formula, symmetry, theory, optical dielectric constant
NaHoSe2, R-3m, ML-r2SCAN, 5.44
AgDyTe2, "P-42_1m, #113", ML-r2SCANh, 9.1